Neural-network predictions for real and hypothetical materials (not first-principles results):

| Crystal | Space group | System | Method | Heat capacity weighted anharmonic linewidth percent of frequency |
|---|---|---|---|---|
| Na4Sc3CrO8 | R-3m | at 300 K | ML-r2SCAN+U | 1.42 |
| Ho3In3TiS8 | C2/m | at 300 K | ML-r2SCAN+rVV10 | 6.57 |
| TiSc2Rb2S6 | P-31m, #162 | T = 300 K | ML-r²SCAN | 3.63 |
| NiSc3O6 | Ibca | at 300 K | ML-r2SCAN+U | 1.63 |
| CuYSnO4 | Imma | at 300 K | ML-r²SCAN | 4.07 |
| CdAl4Sb4Te | R3m | at 300 K | ML-r2SCAN+rVV10 | 0.68 |
| Ba3CoON2 | P4/mmm | at 300 K | ML-r²SCAN | 5.08 |
| In7NaTe4Se16 | I-4, #82 | T = 300 K | ML-r2SCAN+rVV10 | 2.93 |
| GaIn2Tl2KTe6 | Pmm2, #25 | T = 300 K | ML-r2SCAN+rVV10 | 6.83 |
| ScNiLiF6 | P-31c, #163 | T = 300 K | ML-r²SCAN | 3.00 |
| Zn7TiBa2Te3S8 | Cmc21, #36 | T = 300 K | ML-r2SCAN+rVV10 | 2.88 |
| CsNa3Li12Si4O16 | I4/mmm | at 300 K | ML-r²SCAN | 4.13 |
| BaAs3 | P21/c, #14 | T = 300 K | ML-r2SCAN+rVV10 | 1.61 |
| MgGeSb4Te8 | C2/m, #12 | T = 300 K | ML-r2SCAN+rVV10 | 4.55 |
| TlGeF7 | P21, #4 | T = 300 K | ML-r²SCAN | 4.96 |
| AuAgF2Te4 | I-4, #82 | T = 300 K | ML-r2SCAN+rVV10 | 7.57 |